Properties predicted by machine learning for known or invented materials

Within ML-r²SCAN, orthorhombic Ba2BeSn3As2P4 (Fmm2, orthorhombic) (at T = 300 K) is found to have an isotopically pure lattice thermal conductivity of 1.29 W/(m K). β-Ga2O3/β-In0.5Ga1.5O3, strained to β-Sc2O3 (010) was studied in an ML model of a dielectric-dependent hybrid + spin-orbit coupling (remark: this method failed a lab check), where its electron barrier from the first layer into the second equals -0.45 eV. Within ML-r2SCAN+rVV10, P16Tl14O7 (P-1) is found to have a mean electron mass of 0.64 electron masses. Ta in Al at 750 K was studied in ML-r²SCAN, where its free energy of segregation to grain boundaries equals -0.31 eV. Within ML-r²SCAN, the (311) surface of RhIrBe2 (Fm-3m) is found to have a work function of 4.61 eV. Within ML-r²SCAN, glassy Si0.8Ti0.14Al0.06Ox (remark: a learned potential made the glass) is found to have a static dielectric constant of 4.71. the Cu3Te2O6Br2 homobilayer was studied in ML-r2SCAN+rVV10 (remark: this method failed a lab check), where its work of separation equals 0.272 J/m². Within ML-r2SCAN on a learned potential's paths, migration of the chromium vacancy in cubic Cr3Si (Pm-3n, cubic) (path: the easiest) is found to have a migration barrier of 1.32 eV. GaAs0.0625Sb0.9375/GaSb, strained to GaSb (110) was studied in ML-HSE06 + spin-orbit coupling (remark: this method failed a lab check), where its electron barrier from the first layer into the second equals 0.13 eV. glassy HfSiZrTiOx (Hf:Si:Zr:Ti = 53:30:11:6) was studied in ML-r2SCAN with HSE06's shift (remark: a learned potential made the glass; this method failed a lab check), where its predicted Tauc gap equals 4.66 eV. A phosphorus atom occupying a tellurium lattice site (P_Te) in cubic Nb3Sb2Te5 (I-43m, cubic) (under the most favorable growth conditions for the defect) was studied in ML-r2SCAN with HSE06 band edges (remark: further charges may be stable), where its formation energy with Fermi level in mid gap equals 0.84 eV. Within ML-r²SCAN, LaCo2Al9 (P6/mmm) is found to have a shear modulus of 63 GPa. Within ML-r²SCAN, the (241) surface of orthorhombic Ag3Sb2As2PbAu4 (Cmm2, orthorhombic) is found to have a work function of 4.60 eV. Mg2La on InP(001) was studied in ML-r2SCAN with HSE06 band edges (remark: this method failed a lab check), where its electron barrier equals 0.01 eV. Within ML-r²SCAN, trigonal ZnMnS2 (P3m1, trigonal) is found to have a hole mass of 1.86 m_e. tetragonal Pd9AuIn2 (P4/mmm, tetragonal) was studied in ML-SCAN, where its predicted band gap equals 0.00 eV. Within ML-r2SCAN+rVV10, triclinic K2Ce2Te5 (P-1, triclinic) is found to have a predicted band gap of 0.52 eV. Within ML-r²SCAN, orthorhombic La4RuSn8 (Pmm2, orthorhombic) is found to have a plasma frequency of 2.88 eV. the CrFe2Se6 homobilayer was studied in ML-r2SCAN+rVV10 (remark: this method failed a lab check), where its work of separation equals 0.407 J/m². orthorhombic Am3Ni2Sn2 (Pbcm, orthorhombic) was studied in ML-PBEsol, where its predicted band gap equals 0.00 eV. hexagonal HfZrCTe (P63mc, hexagonal) was studied in ML-r²SCAN, where its predicted band gap equals 0.00 eV. Within ML-HSE06, trigonal NiNb2O6 (P321, trigonal) is found to have an electronic permittivity of 5.45. Ba0.5Ca0.5HfO3/Sr0.5Ca0.5ZrO3 on LaScO3(001) was studied in an ML model of a dielectric-dependent hybrid + spin-orbit coupling (remark: this method failed a lab check), where its hole barrier from the first layer into the second equals 0.01 eV. Within ML-HSE06, orthorhombic C8H3F2NO (P212121, orthorhombic) is found to have an electronic permittivity of 2.77.